Calculated results with some random noise added

crystal & space group & case & theory & remark & result \\
\hline
MgO & Fm-3m & Al on Mg's site next to B on Mg's site & approximate HSE06 & Al_Mg–B_Mg can rearrange into a lower defect & binding energy of the neutral pair 0.65 eV \\
hexagonal BN & - & complex of Mg at a B site and substitutional O on the N sublattice & approximate HSE06 & - & binding energy (positive if they attract) (Mg_B(-1) + O_N(+1) → Mg_B–O_N(0)) 2.98 eV \\